Estimates, from a fitted model

For each compound: ML-estimated band gap energy [eV]; ML-estimated energy of formation [eV/atom]
Co$_3$Cs$_2$I$_8$ | 2.33 -0.77
KRuS7V | 1.12 -0.75
Hg$_7$ZnTe$_8$ | 0.14 -0.20
CoSrSeO | 1.49 -1.75
Cu$_{1.89}$Pb$_{0.03}$O$_{0.9}$N$_{0.18}$ | 2.13 -0.42
PtMoO$_4$ | 1.46 -1.40
CrIr2I2O11 | 1.44 -0.82
Cu$_2$Zn$_{0.74}$Ge$_{1.26}$S$_{1.68}$Se$_{2.32}$ (#82) | 1.62 -0.46